Output of a DFT surrogate for known or invented materials (not simulated directly).

We ran ML-r2SCAN+rVV10 on AgKMg2As2 (P4mm) and found that its hole eff. mass (c direction) is 4 m0.